1. Zn₃O₂Pd₃ (Cmcm, no. 63): ML-r2SCAN predicted band-gap energy 0.00 eV
2. Zr₃Au on top of AlAs(001): ML-r2SCAN with HSE06 band edges (remark: this method failed a lab check) E_c − E_F at the interface 0.59 eV
3. Y₃Cr₃N (311) surface (Fd3̄m, no. 227): ML-r2SCAN γ_surf 1.41 J m-2
4. Cr₃Ni₁₂Pd₄W₉ (Immm, no. 71): ML-r2SCAN ħω_p 2.63 eV
5. Nb₂CN (212) surface (P4₂/mmc, no. 131): ML-r2SCAN vacuum work function 3.34 eV
6. CaTb₃MgGa₇Cu₂ (P3̄m1, no. 164): ML-r2SCAN ħω_p 3.46 eV
7. CaAl22SnMo2Au6 (P3m1): ML-r2SCAN bulk modulus B 108 GPa
8. LiLu2CH3 (P63/mmc), C migration by the vacancy mechanism, path: the easiest: ML-r2SCAN on a learned potential's paths migration barrier E_m 2.59 eV
9. Td-WTe₂/1L MoSi₂N₄ contact: ML-r2SCAN+rVV10 with HSE06 band edges (remark: this method failed a lab check) E_c − E_F at the interface 0.95 eV
10. Ba2Zn6GeB (R-3m): ML-r2SCAN shear modulus G 31.5 GPa
11. CrTa₁₁O₆ (Cm, no. 8): ML-r2SCAN bulk modulus B 234 GPa
12. Y₃AlSnGe₃O₁₄ (112̄6) surface (R3̄m, no. 166): ML-r2SCAN γ_surf 1.54 J m-2